## Bi(0001)–Ni2Si(100) interface
ML-r2SCAN+rVV10 results
remark: this method failed a lab check
W_sep: 1.37 J m-2